Estimates from a network trained on simulations (not calculations)

ML-r2SCAN+U run on LiTlCrGaO4 in P1 finished: electron density-of-states effective mass = 1.4 m₀
ML-r2SCAN run on Ca3Mg9Ag2 in Immm finished: interband ε2 at 1.5 eV = 13
ML-r2SCAN run on CaLa5Al3 in P63/mcm finished: spectral extent of optical hyperbolicity = 0.00 eV
ML-r2SCAN+rVV10 run on Ga(010)/HfO2(−111) (baddeleyite type) stack finished: interfacial distance = 1.6 Å
ML-r2SCAN+rVV10 run on LiDyTe2 in R-3m finished: basal-plane hole effective mass = 0.8 m₀
ML-r2SCAN+rVV10 run on P63mc CdS(0001)A on R-3m KHoS2(0001), fit 2 finished: minimum interfacial distance = 2.6 Å
ML-r2SCAN run on MnPt5Si in P4/mmm finished: elastic constant C13 = 166 GPa
ML-r2SCAN+rVV10 and r2SCAN run on HgCdS2 in Cm finished: highest LO frequency of the IR-active modes = 301 cm⁻¹
ML-r2SCAN run on YZnIn2Co2 in F-43m finished: integrated molar absorption coefficient of the strongest IR band = 989 km/mol
ML-r2SCAN with HSE06 band edges run on BaSb2B2O7 in R32, C-for-Sb substitution, at the chemical potential limit most favorable to the defect (remark: further charges may be stable) finished: defect formation energy ΔHD,q (q = 0, EF = EV) = 3.5 eV
ML-r2SCAN shifted to the HSE06 gap run on Hg3AsSe4Br in P63mc finished: no(589 nm) = 3.5
ML-r2SCAN run on KZnGa3P4 in R3m finished: elastic constant C12 = 39 GPa